TlCaHfSbO6 (space group F-43m) by ML-r2SCAN -> theoretical density 7.92 g/cc